ML-r2SCAN+rVV10, quasi-harmonic to first order predicts that Mg2ZnTe3 (No. 9) has an average linear CTE at 300 K (r2SCAN) of 6 ppm/°C.
ML-r²SCAN predicts that Nb4S5 (No. 137) has a direction-averaged coefficient of linear thermal expansion (CLTE) at 300 K of 8 ppm/°C.
ML-r2SCAN, quasi-harmonic to first order predicts that Al4VNb3O16 (No. 3) has an average linear CTE at 300 K (r2SCAN) of 7 ppm/°C.
ML-r2SCAN, quasi-harmonic to first order predicts that Sr3Mg6Ti2Ge4O21 (No. 2) has an average linear CTE at 300 K (r2SCAN) of 9 ppm/°C.
ML-r²SCAN predicts that ScZn3 (No. 221) has a direction-averaged coefficient of linear thermal expansion (CLTE) at 300 K of 17 ppm/°C.
ML-r2SCAN+U gives CaMnPt2O6 (No. 195) a direction-averaged coefficient of linear thermal expansion (CLTE) at 300 K of 6 ppm/°C.
ML-r2SCAN, quasi-harmonic to first order predicts that Y2ZrO5 (No. 12) has an average linear CTE at 300 K (r2SCAN) of 7 ppm/°C.
ML-r²SCAN gives Fe13C2 (R-3m) a direction-averaged coefficient of linear thermal expansion (CLTE) at 300 K of 10 ppm/°C.
ML-r2SCAN, quasi-harmonic to first order predicts that Zn2GeSnP4 (I-4) has an average linear CTE at 300 K (r2SCAN) of 6 ppm/°C.
ML-r2SCAN, quasi-harmonic to first order gives Na6BeSeO3 (I-42d) an average linear CTE at 300 K (r2SCAN) of 23 ppm/°C.
ML-r2SCAN, quasi-harmonic to first order predicts that NiC2O6 (P42/mnm) has an average linear CTE at 300 K (r2SCAN) of 9 ppm/°C.
ML-r²SCAN predicts that NbCoB2 (No. 62) has a direction-averaged coefficient of linear thermal expansion (CLTE) at 300 K of 6 ppm/°C.
ML-r2SCAN, quasi-harmonic to first order predicts that AlMgScGeO6 (No. 4) has an average linear CTE at 300 K (r2SCAN) of 7 ppm/°C.
ML-r2SCAN, quasi-harmonic to first order gives SrYAl3O7 (Cmm2) an average linear CTE at 300 K (r2SCAN) of 7 ppm/°C.
ML-r2SCAN, quasi-harmonic to first order predicts that ZrVC (No. 156) has an average linear CTE at 300 K (r2SCAN) of 6 ppm/°C.
ML-r2SCAN, quasi-harmonic to first order gives TaNbN2 (No. 189) an average linear CTE at 300 K (r2SCAN) of 4 ppm/°C.
ML-r²SCAN predicts that Ni2GeSi3 (No. 129) has a direction-averaged coefficient of linear thermal expansion (CLTE) at 300 K of 11 ppm/°C.
ML-r2SCAN+U predicts that BaLa5Sc3CuO14 (No. 167) has a direction-averaged coefficient of linear thermal expansion (CLTE) at 300 K of 11 ppm/°C.
ML-r2SCAN, quasi-harmonic to first order gives MgIr2Si (No. 225) an average linear CTE at 300 K (r2SCAN) of 9 ppm/°C.
ML-r2SCAN, quasi-harmonic to first order predicts that Pt3C (Pnma) has an average linear CTE at 300 K (r2SCAN) of 9 ppm/°C.
ML-r²SCAN predicts that Pt6InAl (No. 123) has a direction-averaged coefficient of linear thermal expansion (CLTE) at 300 K of 10 ppm/°C.
ML-r²SCAN predicts that BaIr2 (No. 139) has a direction-averaged coefficient of linear thermal expansion (CLTE) at 300 K of 10 ppm/°C.
ML-r2SCAN, quasi-harmonic to first order gives MnCoGa (No. 156) an average linear CTE at 300 K (r2SCAN) of 15 ppm/°C.
ML-r²SCAN predicts that BaGe2Rh2 (No. 221) has a direction-averaged coefficient of linear thermal expansion (CLTE) at 300 K of 12 ppm/°C.
ML-r2SCAN, quasi-harmonic to first order predicts that ZnScAlS4 (No. 82) has an average linear CTE at 300 K (r2SCAN) of 5 ppm/°C.
ML-r2SCAN, quasi-harmonic to first order gives Ir2Ga9 (No. 14) an average linear CTE at 300 K (r2SCAN) of 12 ppm/°C.
ML-r2SCAN, quasi-harmonic to first order predicts that Hf5As4 (No. 187) has an average linear CTE at 300 K (r2SCAN) of 9 ppm/°C.
ML-r2SCAN, quasi-harmonic to first order gives Ba4Ge2O (No. 11) an average linear CTE at 300 K (r2SCAN) of 16 ppm/°C.
ML-r2SCAN, quasi-harmonic to first order predicts that MnTe2 (P2221) has an average linear CTE at 300 K (r2SCAN) of 16 ppm/°C.
ML-r2SCAN, quasi-harmonic to first order predicts that HfPd (No. 129) has an average linear CTE at 300 K (r2SCAN) of 9 ppm/°C.
ML-r2SCAN+rVV10 gives PtSe2 (Pnnm) a direction-averaged coefficient of linear thermal expansion (CLTE) at 300 K of 8 ppm/°C.
ML-r2SCAN, quasi-harmonic to first order gives MgNp4O9 (No. 13) an average linear CTE at 300 K (r2SCAN) of 9 ppm/°C.